Fm-3m ZrN(100) on Pnma Li3PO4(100)
functional: ML-r2SCAN+rVV10 with HSE06 band edges
remark: this method failed a lab check
electron Schottky barrier: 1.9 eV

Fm-3m CoSi2(111) on Fm-3m KBr(100)
functional: ML-r2SCAN+rVV10 with HSE06 band edges
remark: this method failed a lab check
electron Schottky barrier: 3.4 eV